These calculated values have been blurred a little, so none is exact

wurtzite BeO, vacancy of Be next to interstitial H
functional: approximate HSE06
ε(+1/0) above the valence band maximum: 0.67 eV

corundum (Al2O3), Ga on Al's site next to Ti on Al's site
functional: approximate HSE06
association energy for Ga_Al(0) + Ti_Al(0) → Ga_Al–Ti_Al(0): -0.22 eV

quartz (SiO2) in P3221, carbon at an oxygen site paired with germanium on the silicon site
functional: approximate HSE06
remark: C_O–Ge_Si can rearrange into a lower defect
binding energy of the -2 complex: 1.01 eV

wurtzite GaN, Ga vacancy with the Sn_Ga substitutional defect as its nearest neighbour
functional: approximate HSE06
thermodynamic charge transition level (0/-1) from the valence band: 1.78 eV

hafnon, HfSiO4, nearest-neighbour pair of the V_O defect and Ti substituting for Hf
functional: approximate HSE06
defect-pair binding energy for Ti_Hf(-1) + v_O(0) → Ti_Hf–v_O(-1): 0.38 eV

tetragonal SrTiO3, Nb_Ti-Sc_Ti pair
functional: approximate HSE06
remark: sensitive to the host's soft mode; the perfect host can distort, which the reference lacks
fixed-charge binding energy (q = 0): -0.12 eV

HfO2 in Pca21, Sr on Hf's site next to a vacancy of O
functional: approximate HSE06
binding energy of the complex formed via Sr_Hf(-2) + v_O(+2) → Sr_Hf–v_O(0): 1.7 eV

c-Si, complex of a single Ni interstitial and a single P atom replacing Si at nearest-neighbour separation
functional: approximate HSE06
binding energy (Fermi level at the conduction band's bottom): 0.11 eV